Approximate values from a learned model

compound; space group; system; theory; remark; result
BaMn2TeO8; P21/c; La on Ba's site, in the growth that favours it most; ML-r²SCAN with HSE06 band edges; further charges may be stable; formation energy (EF = Eg/2) 0.51 eV
Na2CdF4; Pbam; interstitial Na; ML-r²SCAN with HSE06 band edges; further charges may be stable; (0/+) level relative to the valence band maximum 5.74 eV
C15H11FAs2O3S; P-1; -; ML-r²SCAN+rVV10; -; predicted Eg 3.03 eV
InAs0.75P0.25/Cd0.9375Mg0.0625S0.875Te0.125 on InP(110); -; -; ML-HSE06 with spin–orbit coupling; this method failed a lab check; hole barrier from InAs0.75P0.25 into Cd0.9375Mg0.0625S0.875Te0.125 1.03 eV
strontium palladium boride (SrPd3B); Pm-3m; -; ML-r²SCAN; -; Drude plasma energy ħΩ_p 4.25 eV
amorphous Ta49Al29Hf22 oxide; -; -; ML-r²SCAN; a learned potential made the glass; static k value 15.0
ThB2C; Pmma; (101) slab; ML-RPBE; -; E_ads(O) from RPBE -2.33 eV
tungsten molybdenum nitride (W2MoN5); Pc; -; ML-r²SCAN, quasi-harmonic to first order; -; αV/3 at room temperature (r2SCAN) 3.6 ppm/K
junction between Al0.25In0.75As and In0.25Al0.75As0.5P0.5 on a (001) AlAs0.5P0.5 substrate; -; -; ML-HSE06 with spin–orbit coupling; this method failed a lab check; electron barrier from In0.75Al0.25As into In0.25Al0.75As0.5P0.5 0.28 eV
Si0.125Ge0.875/Al0.125Ga0.875P0.5Sb0.5 on GaAs(110); -; -; ML-HSE06 with spin–orbit coupling; this method failed a lab check; hole barrier from Si0.125Ge0.875 into Al0.125Ga0.875P0.5Sb0.5 0.18 eV
junction between SrSn0.5Zr0.5O3 and KTaO3 on a (001) KTaO3 substrate; -; -; an ML model of a dielectric-dependent hybrid with spin–orbit coupling; this method failed a lab check; electron barrier from SrZr0.5Sn0.5O3 into KTaO3 -2.66 eV
amorphous Ga14Ge7Te34S45 (at.%); -; -; ML-r²SCAN+D3; a learned potential made the glass; predicted electronic band gap ignoring tail states 1.17 eV
rhodium(III) fluoride; R-3c; S_F center, in the growth that favours it most; ML-r²SCAN with HSE06 band edges; further charges may be stable; formation energy (EF = Eg/2) 1.30 eV
LaAg2Cu; Amm2; -; ML-r²SCAN; -; G-modulus 19.9 GPa
Ga2Zn6Ti18B3N; R3m; (11-20) slab; ML-r²SCAN; -; surface energy 2.12 J m⁻²
ordered ZnSe0.75S0.25; P-43m; Li_Zn center; ML-HSE; further charges may be stable; (-/0) level relative to the valence band maximum 0.10 eV